The numbers that follow are not calculations or measurements: all are machine-learned estimates of what the specified method would give. Some random noise has been added.

The relaxed work of separation (impurity left on the energetically preferred surface) for a film of Al(001) on rhenium diboride-structured ReB2(10-10) with 4.6e14 atoms/cm² of Mg at the interface (remark: this method has passed no lab check, and failed one on pairs that react), according to ML-r2SCAN+rVV10, is about 2.6 J/m².
The ML-DFT-r2SCAN value of the relaxed adhesion energy (work per area to split the interface, minimized over which surface keeps the impurity) for the interface between Al3Sc(111) and B-terminated aluminium diboride-structured VB2(0001) containing B at 5.2 atoms per nm² (remark: not checked against measurements) is about 2.4 J/m².
We consider the TiN(001)/Ti-terminated 312 MAX-structured Ti3AlC2(0001) junction incorporating B at 0.09 monolayer coverage (remark: not checked against measurements), for which the ML-DFT-r2SCAN work of separation (relaxed, with the impurity staying on whichever surface gives the lower energy) is about 2.5 J/m².
Within the ML-DFT-HSE06 approximation, the E$_b$ (positive means attraction) for neutral pair from neutral constituents for the Fe$_{\mathrm{i}}$–Br$_{\mathrm{Ge}}$ pair in diamond-cubic Ge takes the value about 1.6 eV.
The ML-DFT-HSE06 number for the binding energy for neutral pair from neutral constituents (positive means attraction) of the Cl_O–Au_i complex in monoclinic ZrO2 (P2_1/c) is 2.68 eV.
